Values estimated by a neural network for real and hypothetical materials

compound & symmetry & method & predicted VBM–CBM gap [eV] \\
\hline
Ca2CoAlCr2O8 & P21/c & ML-r2SCAN meta-GGA & 1.41 \\
La5IrPb2 & Pbam & ML-r2SCAN+rVV10 & 0.00 \\